Sr₃Ti₂O₇(001) [I4/mmm]/W₂C(010) [Pbcn] junction by ML-r2SCAN+rVV10 (remark: this method failed a lab check) => ideal work of separation (W_sep) 2.21 J m⁻²
Th(111) [Fm-3m]/Ba₃Nb₂O₈(0001) [R-3m] junction by ML-r2SCAN+rVV10 (remark: this method failed a lab check) => ideal work of separation (W_sep) 0.80 J m⁻²
Sb₂Te(0001) [P-3m1]/NbBO₄(110) [I4₁/amd] junction by ML-r2SCAN+rVV10 (remark: this method failed a lab check) => ideal work of separation (W_sep) 0.30 J m⁻²
LaMg₂(110) [Fd-3m]/Ba₂SnO₄(001) [I4/mmm] junction, lattice match 2 by ML-r2SCAN+rVV10 (remark: this method failed a lab check) => ideal work of separation (W_sep) 1.01 J m⁻²
AuZn(100) [Pm-3m]/Ba₂ZnN₂(110) [I4/mmm] junction by ML-r2SCAN+rVV10 (remark: this method failed a lab check) => ideal work of separation (W_sep) 1.58 J m⁻²
SrZrO₃(010) [Pnma]/HfH₂(101) [I4/mmm] junction by ML-r2SCAN+rVV10 (remark: this method failed a lab check) => ideal work of separation (W_sep) 1.71 J m⁻²
CoSi₂(110) [Fm-3m]/Ba₂HfS₄(001) [I4/mmm] junction by ML-r2SCAN+rVV10 (remark: this method failed a lab check) => ideal work of separation (W_sep) 0.93 J m⁻²
CuI(111)B [F-43m]/Ta₅N₆(0001) [P6₃/mcm] junction by ML-r2SCAN+rVV10 (remark: this method failed a lab check) => ideal work of separation (W_sep) 1.71 J m⁻²
CoPt(001) [P4/mmm]/YNiSb(100) [F-43m] junction, lattice match 3 by ML-r2SCAN+rVV10 (remark: this method failed a lab check) => ideal work of separation (W_sep) 3.01 J m⁻²
BaNb₄O₆(001) [P4/mmm]/InGaO₃(0001) [P6₃/mmc] junction by ML-r2SCAN+rVV10 (remark: this method failed a lab check) => ideal work of separation (W_sep) 1.51 J m⁻²
YCrO₃(110) [Pnma]/Bi₂O₂Se(103) [I4/mmm] junction by ML-r2SCAN+rVV10 (remark: this method failed a lab check) => ideal work of separation (W_sep) 1.47 J m⁻²
Ag₂SiO₃(001) [P2₁2₁2₁]/LiO(10-12) [P6₃/mmc] junction by ML-r2SCAN+rVV10 (remark: this method failed a lab check) => ideal work of separation (W_sep) 1.54 J m⁻²
MgAg(110) [Pm-3m]/BaSe(100) [Fm-3m] junction by ML-r2SCAN+rVV10 (remark: this method failed a lab check) => ideal work of separation (W_sep) 0.62 J m⁻²
I41/amd Sn(110) on Fddd TiSi2(001) by ML-r2SCAN+rVV10 (remark: this method failed a lab check) => ideal work of separation (W_sep) 1.83 J m⁻²
Ga₂AsP(001) [P-4m2] [zincblende (100)]/PrNbO₄(22-1) [C2/c] junction by ML-r2SCAN+rVV10 (remark: this method failed a lab check) => ideal work of separation (W_sep) 1.02 J m⁻²
ScRh₃(100) [Pm-3m]/NbN(100) [Fm-3m] junction by ML-r2SCAN+rVV10 (remark: this method failed a lab check) => ideal work of separation (W_sep) 3.42 J m⁻²
NbPd₃(001) [I4/mmm]/Pt₂Ge₃(201) [Pnma] junction by ML-r2SCAN+rVV10 (remark: this method failed a lab check) => ideal work of separation (W_sep) 3.49 J m⁻²
P-6m2 ZrTe(11-20) on P21/c HfO2(11-1) by ML-r2SCAN+rVV10 (remark: this method failed a lab check) => ideal work of separation (W_sep) 1.25 J m⁻²
Pm-3m KMgH3(100) on P63/mmc Lu(0001) by ML-r2SCAN+rVV10 (remark: this method failed a lab check) => ideal work of separation (W_sep) 1.33 J m⁻²
P-6m2 NbN(10-12) on I-42d CdSnAs2(100) by ML-r2SCAN+rVV10 (remark: this method failed a lab check) => ideal work of separation (W_sep) 2.80 J m⁻²
Cu(111) [Fm-3m]/InN(11-20) [P6₃mc] junction by ML-r2SCAN+rVV10 (remark: this method failed a lab check) => ideal work of separation (W_sep) 2.09 J m⁻²
MgF₂(100) [P4₂/mnm]/LaAlO₃(110) [Pm-3m] junction by ML-r2SCAN+rVV10 (remark: this method failed a lab check) => ideal work of separation (W_sep) 1.74 J m⁻²
LaCuO₃(01-12) [R-3c]/Rb₂PtS₂(011) [Immm] junction by ML-r2SCAN+rVV10 (remark: this method failed a lab check) => ideal work of separation (W_sep) 1.35 J m⁻²
PdCoO₂(0001) [R-3m]/SrAgP(10-10) [P6₃/mmc] junction by ML-r2SCAN+rVV10 (remark: this method failed a lab check) => ideal work of separation (W_sep) 2.78 J m⁻²